Machine-learning estimates, not calculations

## ScSe (100) (Fm-3m) on a RuAs2 (101) (Pnnm) substrate
ML-predicted r2SCAN+rVV10 results
remark: this method failed a lab check: work of separation
work per unit area to separate the interface into two free surfaces: 1.98 J m-2

## Ibam Ti6Ge5(010) on P4/mmm MnPt(001)
ML-predicted r2SCAN+rVV10 results
work per unit area to separate the interface into two free surfaces: 3.45 J m-2

## BeSiN2 (100) (Pna21) on a PbO (100) (Pbcm) substrate
ML-predicted r2SCAN+rVV10 results
work per unit area to separate the interface into two free surfaces: 0.87 J m-2

## HfRu (100) (Pm-3m) on a Ti (0001) (P63/mmc) substrate
ML-predicted r2SCAN+rVV10 results
work per unit area to separate the interface into two free surfaces: 5.4 J m-2

## P63/mmc Mg(0001) on C2/c SrAl4O7(100)
ML-predicted r2SCAN+rVV10 results
remark: this method failed a lab check: work of separation
work per unit area to separate the interface into two free surfaces: 0.73 J m-2

## NbN (100) (Fm-3m) on an InSb (100) (F-43m) substrate
ML-predicted r2SCAN+rVV10 results
remark: this method failed a lab check: work of separation
work per unit area to separate the interface into two free surfaces: 0.92 J m-2

## Fd-3m YPt2(110) on P21/m ZrTe3(10-1)
ML-predicted r2SCAN+rVV10 results
work per unit area to separate the interface into two free surfaces: 1.7 J m-2

## AgInO2 (01-12) (R-3m) on an AcCl3 (10-10) (P63/m) substrate
ML-predicted r2SCAN+rVV10 results
work per unit area to separate the interface into two free surfaces: 0.53 J m-2

## ScPd3 (111) (Pm-3m) on a MoS2 (0001) (P63/mmc) substrate
ML-predicted r2SCAN+rVV10 results
remark: this method failed a lab check: work of separation
work per unit area to separate the interface into two free surfaces: 1.36 J m-2

## MgAl2O4 (111) (Fd-3m) on a MgAl2C2 (0001) (P-3m1) substrate
ML-predicted r2SCAN+rVV10 results
work per unit area to separate the interface into two free surfaces: 2.02 J m-2

## Hf2S (0001) (P63/mmc) on a GeSe (100) (Pnma) substrate
ML-predicted r2SCAN+rVV10 results
remark: this method failed a lab check: work of separation
work per unit area to separate the interface into two free surfaces: 2.74 J m-2

## YIr2 (100) (Fd-3m) on a BeS (100) (F-43m) substrate
ML-predicted r2SCAN+rVV10 results
remark: this method failed a lab check: work of separation
work per unit area to separate the interface into two free surfaces: 2.04 J m-2

## LuS (100) (Fm-3m) on a Ga2O3 (100) (C2/m) substrate
ML-predicted r2SCAN+rVV10 results
remark: this method failed a lab check: work of separation
work per unit area to separate the interface into two free surfaces: 0.89 J m-2

## Nb3Sn (111) (Pm-3n) on a Mo (100) (Im-3m) substrate
ML-predicted r2SCAN+rVV10 results
work per unit area to separate the interface into two free surfaces: 4.65 J m-2

## LaCd (100) (Pm-3m) on a CdAs2O6 (10-10) (P-31m) substrate
ML-predicted r2SCAN+rVV10 results
remark: this method failed a lab check: work of separation
work per unit area to separate the interface into two free surfaces: 5.04 J m-2

## YSe (100) (Fm-3m) on a BiSe2 (100) (C2/m) substrate
ML-predicted r2SCAN+rVV10 results
remark: this method failed a lab check: work of separation
work per unit area to separate the interface into two free surfaces: 1.81 J m-2

## I4/m Ti4O5(100) on Fm-3m Au(110)
ML-predicted r2SCAN+rVV10 results
work per unit area to separate the interface into two free surfaces: 2.29 J m-2

## GeSe (100) (Pnma) on a CaGa4O7 (20-1) (C2/c) substrate
ML-predicted r2SCAN+rVV10 results
work per unit area to separate the interface into two free surfaces: 0.97 J m-2

## I4/mmm MoSi2(101) on R-3m SrUO4(01-12)
ML-predicted r2SCAN+rVV10 results
remark: this method failed a lab check: work of separation
work per unit area to separate the interface into two free surfaces: 1.7 J m-2

## C (111) (diamond structure)/Ga (010) interface
ML-predicted r2SCAN+rVV10 results
remark: this method failed its lab check
reversible work per unit area to separate the interface into two free surfaces: 1.09 J m-2

## LaPb3 (100) (Pm-3m) on a Ba4As2O (001) (I4/mmm) substrate
ML-predicted r2SCAN+rVV10 results
remark: this method failed a lab check: work of separation
work per unit area to separate the interface into two free surfaces: 1.03 J m-2

## Fm-3m RbH(110) on Cc BiScO3(010)
ML-predicted r2SCAN+rVV10 results
work per unit area to separate the interface into two free surfaces: 1.23 J m-2

## VTc (110) (Pm-3m) on an AlAs (110) (F-43m) substrate
ML-predicted r2SCAN+rVV10 results
remark: this method failed a lab check: work of separation
work per unit area to separate the interface into two free surfaces: 2.59 J m-2

## R-3m KYS2(10-14) on Pnma LaScO3(111)
ML-predicted r2SCAN+rVV10 results
work per unit area to separate the interface into two free surfaces: 1.08 J m-2

## LaGaO3 (001) (Pnma) on a BaTiO3 (110) (P4mm) substrate
ML-predicted r2SCAN+rVV10 results
work per unit area to separate the interface into two free surfaces: 2.93 J m-2

## Pm-3m HoTl(111) on Pm-3m PrB6(111)
ML-predicted r2SCAN+rVV10 results
work per unit area to separate the interface into two free surfaces: 1.98 J m-2

## CuS (0001) (P63/mmc) on a MgGeP2 (110) (I-42d) substrate
ML-predicted r2SCAN+rVV10 results
remark: this method failed a lab check: work of separation
work per unit area to separate the interface into two free surfaces: 0.87 J m-2

## Rb2Te (111) (Fm-3m) on a Rb2S (111) (Fm-3m) substrate
ML-predicted r2SCAN+rVV10 results
work per unit area to separate the interface into two free surfaces: 0.23 J m-2

## HfO2 (10-1) (P21/c) on a RuIn3 (101) (P42/mnm) substrate
ML-predicted r2SCAN+rVV10 results
work per unit area to separate the interface into two free surfaces: 1.3 J m-2

## I4/mcm CuAl2(110) on Pm-3m YPt3(110)
ML-predicted r2SCAN+rVV10 results
work per unit area to separate the interface into two free surfaces: 4.87 J m-2

## LaZn (100) (Pm-3m) on a Si3N4 (10-10) (P31c) substrate
ML-predicted r2SCAN+rVV10 results
remark: this method failed a lab check: work of separation
work per unit area to separate the interface into two free surfaces: 2.93 J m-2

## TaSi2 (10-10) (P6422) on a Rh (111) (Fm-3m) substrate
ML-predicted r2SCAN+rVV10 results
work per unit area to separate the interface into two free surfaces: 4.82 J m-2